{"formula": "glassy SiO2-Al2O3 (28.2 mol% Al2O3, balance SiO2)", "xc": "an ML model of a learned potential", "density ρ [g/cm3]": 2.42}
{"formula": "glassy Al2O3/La2O3-doped SiO2 (9.1 mol% Al2O3 and 4.5 mol% La2O3)", "xc": "an ML model of a learned potential", "density ρ [g/cm3]": 2.59}
{"formula": "glassy Si32As31Sb26Se11", "xc": "an ML model of a learned potential", "density ρ [g/cm3]": 4.58}
{"formula": "glassy Te84Sb16", "xc": "an ML model of a learned potential", "density ρ [g/cm3]": 6.06}
{"formula": "glassy Si0.83Y0.13Sc0.04O1.06N0.57", "xc": "an ML model of a learned potential", "density ρ [g/cm3]": 3.00}
{"formula": "glassy Se59Te24Ge17", "xc": "an ML model of a learned potential", "density ρ [g/cm3]": 4.47}
{"formula": "amorphous Si50Ta39Al11 oxynitride with 35% N", "xc": "an ML model of a learned potential", "density ρ [g/cm3]": 4.88}
{"formula": "glassy Ge60S22Si9Te9", "xc": "an ML model of a learned potential", "density ρ [g/cm3]": 4.16}
{"formula": "glassy S32As29Sb24Ga15", "xc": "an ML model of a learned potential", "density ρ [g/cm3]": 4.60}
{"formula": "amorphous Sb54Sc24Y15Ti7 oxynitride with 20% N", "xc": "an ML model of a learned potential", "density ρ [g/cm3]": 4.91}
{"formula": "amorphous Ge oxynitride with 28% N", "xc": "an ML model of a learned potential", "density ρ [g/cm3]": 3.74}
{"formula": "amorphous As73Y27 oxide", "xc": "an ML model of a learned potential", "density ρ [g/cm3]": 4.03}
{"formula": "glassy Si56As23Sb21", "xc": "an ML model of a learned potential", "density ρ [g/cm3]": 4.31}
{"formula": "amorphous As58Si14Te16Se12", "xc": "an ML model of a learned potential", "density ρ [g/cm3]": 4.36}
{"formula": "amorphous Ti43Y25Sr22Si10 oxide", "xc": "an ML model of a learned potential", "density ρ [g/cm3]": 4.39}
{"formula": "glassy Te59As27Ge14", "xc": "an ML model of a learned potential", "density ρ [g/cm3]": 5.25}
{"formula": "amorphous Y57Si24Al12Ti7 oxide", "xc": "an ML model of a learned potential", "density ρ [g/cm3]": 4.24}
{"formula": "glassy Ga58Si31Te11", "xc": "an ML model of a learned potential", "density ρ [g/cm3]": 4.53}
{"formula": "amorphous Si90Mg6Y4 oxynitride with 39% N", "xc": "an ML model of a learned potential", "density ρ [g/cm3]": 2.76}
{"formula": "glassy Si0.45Ta0.3Al0.25O1.01N0.68", "xc": "an ML model of a learned potential", "density ρ [g/cm3]": 4.64}
{"formula": "glassy Al2O3-SrO-Y2O3 (36.8 mol% Al2O3 and 10.3 mol% Y2O3, balance SrO)", "xc": "an ML model of a learned potential", "density ρ [g/cm3]": 3.81}
{"formula": "glassy Ga36S36Te28", "xc": "an ML model of a learned potential", "density ρ [g/cm3]": 4.28}
{"formula": "glassy Si0.8Y0.15Ti0.05O1.13N0.53", "xc": "an ML model of a learned potential", "density ρ [g/cm3]": 3.04}
{"formula": "glassy Al2O3-Ta2O5-SiO2 (31.7 mol% Al2O3 and 27 mol% Ta2O5, balance SiO2)", "xc": "an ML model of a learned potential", "density ρ [g/cm3]": 4.30}
{"formula": "glassy Se51Sb37Ga12", "xc": "an ML model of a learned potential", "density ρ [g/cm3]": 5.26}
{"formula": "glassy La2O3-SiO2-Sc2O3 (29.6 mol% La2O3 and 18.5 mol% Sc2O3, balance SiO2)", "xc": "an ML model of a learned potential", "density ρ [g/cm3]": 4.55}
{"formula": "glassy Al2O3-Ta2O5-SiO2 (31.9 mol% SiO2 and 25.2 mol% Ta2O5, balance Al2O3)", "xc": "an ML model of a learned potential", "density ρ [g/cm3]": 4.33}
{"formula": "glassy Al0.6Si0.4O1.15N0.36", "xc": "an ML model of a learned potential", "density ρ [g/cm3]": 2.79}
{"formula": "glassy Sc2O3-SiO2-Y2O3-Al2O3 (31.6 mol% Sc2O3, 8.8 mol% Y2O3 and 6.6 mol% Al2O3, balance SiO2)", "xc": "an ML model of a learned potential", "density ρ [g/cm3]": 3.37}
{"formula": "amorphous Ge26Si3S71", "xc": "an ML model of a learned potential", "density ρ [g/cm3]": 2.22}
{"formula": "amorphous Ta64S36 oxynitride with 12% N", "xc": "an ML model of a learned potential", "density ρ [g/cm3]": 5.43}
{"formula": "glassy Si0.82Ba0.18O1.37N0.3", "xc": "an ML model of a learned potential", "density ρ [g/cm3]": 3.04}